Machine-learning estimates for known or invented materials (not simulated directly)

compound  space group  system  theory  remark  result
ScZrSnC  P6₃mc  neutral C vacancy, C-rich  ML-r²SCAN  -  E_f 3.03 eV
rubidium pentafluoroantimonate  Cmcm  -  ML-r²SCAN  without LO-TO splitting  ω_max(Γ) 532 1/cm
amorphous 43TiO₂·22HfO₂·20SrO·15CaO  -  -  ML-r²SCAN+rVV10  a learned potential made the glass  ΔEf -3.46 eV/atom
single-layer ZrSe₂/W(111)  -  -  ML-r²SCAN+rVV10  -  unrelaxed separation energy per unit area 1.98 J m-2
cesium selenocyanate  Pnma  H interstitial  ML-HSE06  further charges may be stable  ε(+1/0) − Ev 2.18 eV
amorphous 71.3ZnO·22.3WO₃·6.4In₂O₃  -  -  ML-r²SCAN  a learned potential made the glass  total dielectric constant (electronic + ionic) 14.3
amorphous Ge₂₄Si₈Se₆₈  -  -  ML-r²SCAN+D3  a learned potential made the glass  formation energy E_f -0.22 eV/atom
amorphous Te55La32Ti13 oxide  -  -  ML-r²SCAN+rVV10  a learned potential made the glass  mass density ρm 5.50 g/cc
junction between La₀.₅Bi₀.₅Al₀.₂₅Sc₀.₇₅O₃ and KTaO₃, (001) orientation, at the in-plane lattice constant of La₀.₅Bi₀.₅Ga₀.₇₅Sc₀.₂₅O₃  -  -  an ML model of a dielectric-dependent hybrid + SOC  this method failed a lab check  valence band offset of La₀.₅Bi₀.₅Al₀.₂₅Sc₀.₇₅O₃ with respect to KTaO₃ 1.16 eV
In0.1875Ga0.8125Sb/In0.4375Ga0.5625As0.75Sb0.25 on GaSb(001)  -  -  ML-HSE06 + SOC  this method failed a lab check  valence band offset of In₀.₁₈₇₅Ga₀.₈₁₂₅Sb with respect to In₀.₄₃₇₅Ga₀.₅₆₂₅As₀.₇₅Sb₀.₂₅ 0.32 eV
Ir₅Ag₂Au₄  I4/mmm  (001) facet  ML-r²SCAN  -  γ_surf 0.88 J m-2
amorphous 31Ga₂O₃·47.9SnO₂·9.9Al₂O₃·11.3ZnO  -  -  ML-r²SCAN+rVV10  a learned potential made the glass  ΔEf -2.03 eV/atom
Cmc21 Y3GaO6(110) on Fd-3m Si(111)  -  -  ML-r²SCAN+rVV10 with HSE06 band edges  -  valence band offset of Y₃GaO₆ with respect to Si -3.33 eV
Tl2ZnSnTe4  I-42m  neutral Te vacancy, Te-rich  ML-r²SCAN+rVV10  -  E_f 1.33 eV
K₄HgAs₂  R3̄m  -  ML-evGW0  -  predicted band gap Eg 2.04 eV
CrV₂Te₄  C2/c  -  ML-r²SCAN  -  plasma frequency ωp 1.04 eV